Predictions of a model fitted to DFT for materials that may not exist.

ML-r2SCAN+U+rVV10, with HSE06's ε∞ predicts that Ca2AlWO6 (P2_1/c, no. 14) has a static dielectric constant of 19.1.
ML-r2SCAN gives Ta6Nb2Au (C2/m, no. 12) a predicted band gap of 0.00 eV.
ML-r2SCAN gives YRhMn (I-42m) a plasma frequency of 2.34 eV.
ML-r2SCAN+rVV10 with HSE06 band edges gives Ti2GaN (0001) (P6_3/mmc) on top of Bi2GeO5 (110) (Cmc2_1) (remark: this method failed a lab check) an electron barrier of 0.73 eV.
ML-r2SCANh gives Y5AgSe8 (C2/m, no. 12) a static dielectric constant of 16.8.
ML-r2SCAN predicts that SrNi2SnO6 (P6322) has a mean lattice thermal conductivity with one isotope of each element at 300 K by the Boltzmann equation in r2SCAN of 9.1 W/(m K).
ML-r2SCAN+rVV10 with HSE06 band edges gives a tin (101) contact to monolayer zirconium nitride chloride (remark: this method failed a lab check) an electron barrier of 0.18 eV.
ML-r2SCAN predicts that the (100) surface of Sc9Au7Re2 (Pm-3m) has a surface energy of 1.55 J/m².
ML-r2SCAN+rVV10 gives amorphous Ge37Sn18Se23Te22 (remark: a learned potential made the glass) a Young's modulus of 31.9 GPa.
ML-r2SCAN gives Nb9Al18Fe2Ge (Pmm2, no. 25) a bulk modulus of 146 GPa.
ML-r2SCAN+rVV10 gives MgBeO2 (I-42d, no. 122) a shear modulus of 78 GPa.
ML-r2SCAN predicts that the (101) Cu2FeSiSe4 surface (I-42m, no. 121) (from the bulk band edges) has an ionization potential of 5.42 eV.
ML-r2SCAN predicts that CaPd4C2 (P4_2/mnm, no. 136) has a resistivity at 300 K of 33.6 μΩ cm.
ML-r2SCAN+rVV10 predicts that the (31-3) Cs3LaAc2S6 surface (C2/m, no. 12) has an ionization potential of 4.43 eV.
ML-r2SCAN+rVV10 on a learned potential's paths gives V_Sn migration in Hf5Ag3SnTe3Se4 (P2/m, no. 10) (path: the easiest) a migration barrier of 1.55 eV.
ML-r2SCAN gives Si:H glass (12 at.% H, 2.456 g/cm3) (remark: a learned potential made the glass) a static dielectric constant of 16.9.